Task: estimate the ML-DFT (r2SCAN) result for a solid solution of lithium in ruthenium at a temperature of 900 K.
Answer: free energy of segregation to grain boundaries -0.49 eV

Task: estimate the ML-DFT (r2SCAN) result for a solid solution of calcium in ruthenium at a temperature of 500 K.
Answer: free energy of segregation to grain boundaries -1.18 eV